Estimates, from a fitted model

Columns: ML-estimated band gap E_g [eV]; ML-estimated formation enthalpy [eV/atom]
RbDy2Ag3Se5 is 1.73 -1.24
Zr0.92Ge0.08TiO4 [Pbcn] is 3.54 -3.44
K4(SnS5)3 is 2.38 -0.72
LuZnAsO is 1.79 -1.93
Bi2Te0.53S2.47 is 0.41 -0.28
Ag2BS4Au is 1.80 -0.21
Cd0.04In0.96Se0.04As0.96 is 0.57 -0.28
BaGaAlTe4 [I-4] is 1.65 -0.99
Ag2Al2TeO3 is 2.04 -1.81
Al2Ag2SeS3 [C2] is 3.05 -0.87
Na2CuVS3 is 1.35 -1.04
NaSr4SbO7 is 4.27 -2.71
Ga4Te3 is 1.06 -0.40
LiAl3P2Se2 is 2.85 -1.00
La4Ti(SO)4 is 1.40 -3.08
Zn0.5Cd0.16Se0.84S0.5 is 2.01 -0.52
Rb2SbGaSe4 is 1.84 -0.91
Cd0.6Hg0.4Te is 0.56 -0.36
RbTmCdTe3 is 1.78 -1.17
Ba2CdSb0.5As1.5 is 0.89 -1.01
RbCl0.25Br0.75 is 7.15 -2.08
Ag0.2Cu1.8GeS3 is 1.59 -0.37
SrLa4Zr4O15 is 5.16 -3.81
LiCaTbO3 [P-6] is 5.75 -3.23
CuSbTe1.58PbSe1.42 is 0.47 -0.27
Yb4Si3Se12 [P2_1/c] is 1.62 -1.30
B0.92Ga0.08N is 5.37 -1.23
AlTlTe3 is 0.97 -0.40
Cu3Sb6Se10I is 0.98 -0.26
PtTi3O8 is 2.11 -2.59
Ag12S13As4 is 2.05 -0.16
RbSmZnS3 is 3.16 -1.75